Fm-3m CaTe(100) on Pca21 HfO2(110), fit 2 by ML-r2SCAN+rVV10 with HSE06 band edges => CBO (CaTe − HfO₂) -0.71 eV
Bi₆Fe₂Zr₃O₁₈ (Cm, monoclinic) by ML-r2SCAN+U => predicted minimum direct band gap 2.63 eV
NdLa₂O₄Br (P4/mmm, tetragonal) by ML-HSE06 => density ρ 5.99 g/cm^3
TlMn₂W₂O₇Cl (Pma2, orthorhombic) by ML-r2SCAN+U => predicted Eg (with SOC) 2.54 eV
AgBa₃Ru (Pmmm, orthorhombic) by ML-r2SCAN => absorptive part of the interband relative permittivity at 2 eV 14.0
Ti₄NdAl₅ (P4/m, tetragonal) by ML-r2SCAN => root-mean-square Fermi velocity 2.59 ×10⁵ m/s
La₆Cu₂Zn (Immm, orthorhombic) by ML-r2SCAN => heat of formation with spin-orbit effects included -0.12 eV/atom
CuBi₂F₁₂(101) surface (P1̄, triclinic), from the bulk band edges by ML-r2SCAN+rVV10 => electron affinity 8.07 eV